Surrogate-model predictions (not simulated directly):

At the ML-r2SCAN with HSE06 band edges level, Ga at the Si position in silicon carbide (SiC) [No. 156] (in the growth regime where the defect forms most readily) (remark: further charges may be stable) shows a formation energy for EF in the middle of the band gap of 1.27 eV.
According to ML-DFT (r2SCAN), hafnium oxide with an Au₃Lu overlayer (remark: a learned potential made the glass; this method failed a lab check) has an effective work function of 3.87 eV.
According to ML-r2SCAN+rVV10, the (001) surface of Gd4Al4O11 [P1] has a valence band maximum below the vacuum level of 3.85 eV.
According to ML-HSE06 on a learned potential's paths, migration of the Y vacancy in Y₃Ge₂B₃O₁₃ [No. 11] (ion charge: 3, path: the easiest) has a migration energy barrier of 2.52 eV.
According to ML-DFT (r2SCAN), the (111) facet of LiScSn [No. 216] has a surface energy of 0.87 J m⁻².
According to ML-r2SCAN+rVV10, 1L antimonene contacted by zirconium nitride (100) has a rigid work of separation of 1.41 J m⁻².
According to ML-HSE06 with spin–orbit coupling, the Al₀.₅₆₂₅Ga₀.₄₃₇₅As₀.₅Sb₀.₅/InAlAs (In fraction 0.3125) heterojunction, pseudomorphic on InP(001) (remark: this method failed a lab check) has a valence band lineup (Al₀.₅₆₂₅Ga₀.₄₃₇₅As₀.₅Sb₀.₅ measured from In₀.₃₁₂₅Al₀.₆₈₇₅As) of 0.47 eV.
According to ML-DFT (r2SCAN), the (101̄4) facet of CaNi [No. 166] has an E_ads(H) from r2SCAN of -0.72 eV.